Surrogate-model predictions for possibly hypothetical materials.

1. La3Co3Ni7Rh2Au in P3m1: ML-r2SCAN predicted band gap 0.0 eV